* Lu3Si5 on top of α-Ga2O3(0001): ML-r2SCAN specific interfacial energy -4.51 J/m2
* Al2ZnGePt13Rh2 in R3m, no. 160: ML-r2SCAN ΔH_f -0.43 eV atom⁻¹
* Ti3MgN4 in Pm-3m, no. 221: ML-r2SCAN intrinsic resistivity at 300 K 22.1 uOhm cm
* P-3m1 BaMg2Bi2(0001) on P42/mnm RuIn3(101), fit 4: ML-r²SCAN+rVV10 with HSE06 band edges valence band offset ΔE_v (positive if lower in RuIn3) 0.14 eV
* cristobalite-type PON in I212121, no. 24, (001) slab: ML-r2SCAN valence band maximum below the vacuum level 8.60 eV
* stack of two LuLiTe2O6 monolayers: ML-r²SCAN+rVV10 (remark: this method failed a lab check) separation energy per unit area 0.394 J/m2
* SnRu3C in Cmcm, no. 63, (130) slab: ML-r2SCAN N adsorption energy (r2SCAN) -0.59 eV
* Ir3Cd on amorphous Al2O3: ML-r2SCAN (remark: a learned potential made the glass; this method failed a lab check) gate electrode EWF 4.29 eV
* a-SiO2/a-HfO2 heterostructure with a ternary oxide interlayer of 75 cation% La and 25 cation% V: ML-r2SCAN (remark: a learned potential made the glass; this method failed a lab check; the HfO2 is largely crystalline) ΔV_th -0.502 V
* monolayer PbI2 on ZrSiTe: ML-r²SCAN+rVV10 with HSE06 band edges (remark: this method failed a lab check) n-type barrier height 0.71 eV
* VCuLi2S4 in I-42m, no. 121: ML-r²SCAN+rVV10, quasi-harmonic to first order mean linear thermal expansion coefficient at 300 K from r2SCAN 13.4 ppm/K
* a-SiO2/a-HfO2 heterostructure with a ternary oxide interlayer of 75 cation% Lu and 25 cation% B: ML-r2SCAN (remark: a learned potential made the glass; this method failed a lab check; the HfO2 is largely crystalline) ΔV_th -0.204 V
* ML PbI2 contacted by Cd(10-10): ML-r²SCAN+rVV10 with HSE06 band edges (remark: this method failed a lab check) n-type barrier height -0.17 eV
* PdSn4 on top of ZnSe(110): ML-r²SCAN with HSE06 band edges (remark: this method failed a lab check) n-type barrier height 0.94 eV
* K(110)/rhombohedral perovskite-structured LaAlO3(10−14) interface: ML-r²SCAN+rVV10 with HSE06 band edges n-type barrier height 0.49 eV
* TaAl3Ca3Si2O14 in P321, no. 150, Al–Si antisite pair, charge: 0: ML-r2SCAN formation energy of a pair of neighbouring anti-site defects 0.99 eV